Crystal & Symmetry & Functional & Valence-band spin-splitting strength α$_v$ [eV Å] \\
\hline
C$_2$H$_{10}$Cl$_2$B$_2$Pt & P4/mnc, No. 128 & ML-r2SCAN+SOC & 0.0000 \\